Estimates, from a fitted model

ML-estimated melting point [K]
Bi2P3H5O10 = 710
Ta2Ge5Pd3 = 1300
Bi6Sn2Cs3Cl25 = 680
Cu3In (Fm-3m) = 1200
Y3Ce = 1400
LaAg9S3I6 = 950
B4GaSb5 = 1200
MoPBr3 = 690
Na2KP = 940
Cd5Fe3HO9 = 1400
Ho0.97Er0.03S0.99O0.006 = 2500
FeTb2P3 = 1800
BCa2 = 1300
In2Zn3As2P2 = 1200
ZnSnRb2Te4 = 1000
Dy2Sb5Pd3 = 1400